Within ML-DFT-HSE06, SrBr2 in P42/mnm is found to have an estimated band gap of 5.66 eV. Within ML-DFT-HSE06, GaIrO4 in I41md is found to have an estimated band gap of 1.00 eV. Within ML-GW (G0W0 from HSE06), SrSi7SnBr11 in P3m1 is found to have an estimated band gap of 1.85 eV. Within ML-DFT-HSE06, Mg4CuS5 in R-3m is found to have an estimated band gap of 0.00 eV. Within ML-DFT-HSE06, RbAuI2 in R-3m is found to have an estimated band gap of 4.07 eV. Within ML-DD-r2SCANH with spin-orbit coupling, GeS15O32 in Cm is found to have an estimated band gap of 6.28 eV. Within ML-DFT-HSE06, Cs3RuOF5 in I4mm is found to have an estimated band gap of 2.80 eV. Ba2PbGeN4 in I-4 was studied in ML-DFT-HSE06, where its estimated band gap equals 1.89 eV. Within ML-DFT-HSE06, Ba3Pt2O7 in Ccce is found to have an estimated band gap of 1.66 eV. Within ML-DFT-HSE06, La3Re2O9 in P-1 is found to have an estimated band gap of 1.26 eV. ScCrN2 in R-3m was studied in ML-DFT-HSE06, where its estimated band gap equals 2.30 eV. Within ML-DFT-HSE06, PtAlSi in P4/nmm is found to have an estimated band gap of 0.00 eV. Within ML-DFT-HSE06, InCrTeO6 in P321 is found to have an estimated band gap of 3.25 eV. Within ML-DFT-HSE06, Sb2TeSe2 in P-3c1 is found to have an estimated band gap of 0.60 eV. Within ML-DFT-HSE06, HfP2Se7 in P1 is found to have an estimated band gap of 1.86 eV. Within ML-DFT-HSE06, CsInNpCl6 in P312 is found to have an estimated band gap of 2.36 eV. CaGeP2 in I-42d was studied in ML-HSE06 with spin-orbit coupling, where its estimated band gap equals 1.67 eV. Within ML-DFT-HSE06, HgCdSe2 in P3m1 is found to have an estimated band gap of 0.56 eV. Within ML-DFT-HSE06, La5BiSe4 in Immm is found to have an estimated band gap of 0.00 eV. Within ML-DFT-HSE06, La2GaSb3Pd2Pt2 in P4mm is found to have an estimated band gap of 0.00 eV. Within ML-DFT-HSE06, BaScBS4 in P21/m is found to have an estimated band gap of 2.43 eV. NbV2O6 in Cmcm was studied in ML-DFT-HSE06, where its estimated band gap equals 1.54 eV. Cs7Ca2H11 in C2/m was studied in ML-DFT-HSE06, where its estimated band gap equals 3.50 eV. Gd6PoO12 in Pnma was studied in ML-DFT-HSE06, where its estimated band gap equals 2.77 eV. Within ML-DFT-HSE06, Ca6Cu6BiSbP4 in Amm2 is found to have an estimated band gap of 0.00 eV. Within ML-DFT-HSE06, KRb2As12Br3O18 in P-1 is found to have an estimated band gap of 4.10 eV. Ga9B3H16Au2SO3 in Pc was studied in ML-DFT-HSE06, where its estimated band gap equals 1.82 eV. Mo2TeS3 in P3m1 was studied in ML-DFT-HSE06, where its estimated band gap equals 0.60 eV. Si4P2F12 in P-1 was studied in ML-DFT-HSE06, where its estimated band gap equals 4.64 eV. MgAlPO in Imm2 was studied in ML-DFT-HSE06, where its estimated band gap equals 2.36 eV. Within ML-DFT-HSE06, BeP2N4 in I-4 is found to have an estimated band gap of 4.98 eV. Within ML-DFT-HSE06, C14H14O3 in P-1 is found to have an estimated band gap of 3.82 eV.